Neural-network predictions.

formula, method, remark, Young's modulus E [GPa]
amorphous Hf46Ni32Ti22 oxide, ML-r²SCAN+rVV10, a learned potential made the glass, 134
glassy Te28Sb27Se26S19, ML-r²SCAN+rVV10, a learned potential made the glass, 19.9
amorphous Fe89Mg6B5 oxynitride with 40% N, ML-r²SCAN+rVV10, a learned potential made the glass, 113
glassy H48Sc44Fe8 (2.162 g/cm3), ML-r²SCAN+rVV10, a learned potential made the glass, 94
"glassy Ga2O3-SnO2-GeO2 (29 mol% Ga2O3 and 15.5 mol% GeO2, balance SnO2)", ML-r²SCAN+rVV10, a learned potential made the glass, 122
"glassy Ta2O5-SrO (33.3 mol% Ta2O5, balance SrO)", ML-r²SCAN+rVV10, a learned potential made the glass, 66
glassy Se81Sn10Al9, ML-r²SCAN+rVV10, a learned potential made the glass, 16.9
glassy Se60Ge29P11, ML-r²SCAN+rVV10, a learned potential made the glass, 18.4
amorphous B63N31H6 at 3.420 g/cm³, ML-r²SCAN+rVV10, a learned potential made the glass, 693
a-W83P17, ML-DFT-r2SCAN, a learned potential made the glass; the modulus is about 15% above a fully relaxed glass's, 225
a-Ni56Ca22P13Al9, ML-DFT-r2SCAN, a learned potential made the glass; the modulus is about 15% above a fully relaxed glass's, 74
amorphous B49Ta36Si15 oxide, ML-r²SCAN+rVV10, a learned potential made the glass, 59